These calculated values have been blurred a little, so none is exact

{"formula": "HfO2", "sg": "Pca21", "case": "F on O's site next to Si on Hf's site", "xc": "approximate HSE", "remark": "some electrons of F_O–Si_Hf(-3) may be the host's own; some electrons of F_O–Si_Hf(-5) may be the host's own; F_O–Si_Hf(-5) may not be converged; the host may rearrange around F_O–Si_Hf(-5)", "transition level above valence band (-3/-5) [eV]": 5.59}
{"formula": "wurtzite AlN", "sg": "P6_3mc", "case": "Ti–Zr complex (Ti(Al)–Zr(Al))", "xc": "approximate HSE", "transition level above valence band (-1/-2) [eV]": 5.74}
{"formula": "alpha-quartz GeO2", "sg": "P3_121", "case": "Hf–Hf complex (Hf(Ge)–Hf(Ge))", "xc": "approximate HSE", "binding energy (positive if they attract) (Hf_Ge(0) + Hf_Ge(0) → Hf_Ge–Hf_Ge(0)) [eV]": -0.3}
{"formula": "alpha-Al2O3", "sg": "R-3c", "case": "Zn on Al's site next to interstitial Cu", "xc": "approximate HSE", "remark": "Zn_Al–Cu_i(+2) can rearrange into a lower defect; Zn_Al–Cu_i can rearrange into a lower defect", "binding energy (positive if they attract) (Zn_Al(0) + Cu_i(+2) → Zn_Al–Cu_i(+2)) [eV]": 1.3}